Estimates, from a fitted model

Columns: ML-estimated thermal conductivity [W m⁻¹ K⁻¹]; ML-estimated Young's modulus [GPa]
Gd2MgSe4 is 2.0 54
AlCdAsS is 6.0 76
ClTe4W3 is 2.9 45.0
YbAg3GeO5 is 1.9 79
Re3P7 is 18 344
KDyTi2O6 is 2.5 244
Zr6Si2GeC3 is 23 258
Na3HfAg3S5 is 0.55 52
CsAgS is 0.61 20.5
Br7OTiV is 0.79 14.8
InAs0.25Sb0.75 is 6.2 58
SnSe3S8 is 1.5 22.1
KAsSe is 1.1 23.2
Ti0.4Ge0.6O2 is 6.7 224
HfBr4 is 0.9 17.1
CeAlN2 (P-1, No. 2) is 6.4 220
MgFeO2 is 8.0 199
LaCoSb (F-43m, No. 216) is 1.8 93
CsTm(MoO4)2 is 2.1 48.4
Al4Se3 (Pnnm, No. 58) is 1.9 69
ZrAsS3 is 2.6 44.5
Rb2GeTe3 is 0.70 16.5
SeFe0.8Li0.2As is 2.6 83
RuHg2 is 20 93